Output of a DFT surrogate for real and hypothetical materials:

Compound	Symmetry	Case	Method	Remark	Result
Si15H8As2O	#31	-	ML-r²SCAN+rVV10	-	mean electron mass 0.73 m_e
In0.25Ga0.75Sb/In0.25Al0.375Ga0.375As on InAs0.5Sb0.5(001)	-	-	ML-HSE06 with spin–orbit coupling	this method failed a lab check	hole barrier from the first layer into the second 0.35 eV
In3GaO6	#148	O-site F (FO), under the most favorable growth conditions for the defect	ML-r²SCAN with HSE06 band edges	further charges may be stable	formation energy with Fermi level in mid gap -1.44 eV
ScTi3Co4	#123	(2 2 1) surface	an ML model of the study of adsorption in HSE06+D4 (starting from r²SCAN's structures)	-	adsorption energy of H2O by HSE06+D4 -1.07 eV